Crystal, Method, Remark, Result
a-Ge₄₁As₁₀Sb₉Se₄₀, ML-r2SCAN+D3, a learned potential made the glass, per-atom formation energy -0.06 eV per atom
amorphous 27.4Ta₂O₅·34.4HfO₂·22.9SrO·15.3ZrO₂, ML-r2SCAN+rVV10, a learned potential made the glass, energy of formation ΔE_f -3.38 eV per atom